These calculated values have been blurred a little, so none is exact

formula  symmetry  case  theory  remark  result
Si2N2O  Cmc21  single N vacancy as a nearest neighbour of the C_N substitutional defect  approximate HSE06  C_N–v_N(0) can rearrange into a lower defect; C_N–v_N can rearrange into a lower defect  ε(0/-1) − E_V 4.4 eV
HfO2  Pca21  C_O-Y_Hf complex  approximate HSE06  -  -2/-3 level relative to the VBM 4.6 eV
C  Fd-3m  nearest-neighbour configuration of Al on the C sublattice and the C vacancy  approximate HSE06  Al_C–v_C(-3) may not be converged  -2/-3 ionization level above the VBM 3.3 eV